| formula | symmetry | case | theory | remark | result |
|---|---|---|---|---|---|
| BeHoKF6 | P21/m | beryllium vacancy (V_Be) | ML-r2SCAN with HSE06 band edges | further charges may be stable; 4f levels left out | (+/0) level relative to the valence band maximum 1.68 eV |
| (C4H4N2)(C2Br2F4) | P-1 | - | ML-r2SCAN+rVV10 | - | shear modulus 5.8 GPa |
| Be12ErLa3LiGe3 | P1 | (110)-oriented surface | ML-r2SCAN meta-GGA | - | E_surf 1.36 J m⁻² |
| YZn2Sr2 | P4/nbm | (100)-oriented surface | ML-r2SCAN meta-GGA | - | E_surf 0.70 J m⁻² |
| Ca3As4H12O3 | Cmc21 | calcium vacancy hopping, ion charge: 2, path: the easiest | ML-HSE06 on a learned potential's paths | - | activation energy for migration 0.95 eV |
| film of tetragonal NbPd3(112) on monoclinic As2Se3(010) | - | - | ML-r2SCAN+rVV10 | this method failed a lab check | W_sep 1.73 J m⁻² |
| IrBaTeO6 | P-31c | - | ML-r2SCAN meta-GGA | without LO-TO splitting | highest phonon wavenumber at q = 0 (without LO–TO splitting) 683 cm^-1 |
| amorphous Y92Ti8 oxide | - | - | ML-r2SCAN+rVV10 | a learned potential made the glass | formation energy -3.77 eV/atom |
| tetragonal HgCdTe2(100) [zincblende (110)]/cubic LaN(100) interface | - | - | ML-r2SCAN+rVV10 with HSE06 band edges | - | valence band offset E_v(film) − E_v(substrate) 0.03 eV |
| TiAl(101)/CaTiO3(001) (orthorhombic perovskite structure) interface | - | - | ML-r2SCAN+rVV10 with HSE06 band edges | - | Schottky barrier height for electrons -0.04 eV |
| Ti3Te2 | P4/mbm | (111) surface | ML-DFT (PBEsol) | - | E_surf 0.78 J m⁻² |
| TaRbK2O4 | R-3 | - | ML-PBE0 | without LO-TO splitting | highest phonon wavenumber at q = 0 (without LO–TO splitting) 842 cm^-1 |